{"compound": "amorphous Zr69Mg31 oxynitride with 44% N", "method": "ML-r²SCAN+rVV10", "remark": "a learned potential made the glass", "Young modulus [GPa]": 140}
{"compound": "Y₃Ru/amorphous Al₂O₃ stack", "method": "ML-r2SCAN", "remark": "a learned potential made the glass; this method failed a lab check", "EWF [eV]": 3.36}
{"compound": "tetragonal Cs₂HgSiO₄", "space_group": "I-42m", "method": "ML-r2SCAN", "electronic dielectric constant": 3.27}
{"compound": "VAu2 on Cd2SeTe(001)", "method": "ML-r2SCAN", "interfacial energy per unit area (γ_int) [J/m2]": 0.64}
{"compound": "stack with Sr oxide between amorphous SiO₂ and amorphous HfO₂", "method": "ML-r2SCAN", "remark": "a learned potential made the glass; this method failed a lab check; the HfO2 is largely crystalline", "gate threshold voltage shift [V]": -1.148}
{"compound": "orthorhombic Y₃Al₃Sn₂", "space_group": "Cmcm", "method": "ML-PBEsol + spin-orbit coupling", "ρ(300 K) [uOhm cm]": 52}
{"compound": "orthorhombic BiCoS₃", "space_group": "Pnma", "method": "ML-r²SCAN+U", "remark": "without LO-TO splitting", "highest-frequency Γ mode without LO–TO splitting [cm-1]": 362}
{"compound": "trigonal As₂Te", "space_group": "P-3m1", "method": "ML-r²SCAN+D4", "G-modulus [GPa]": 25.1}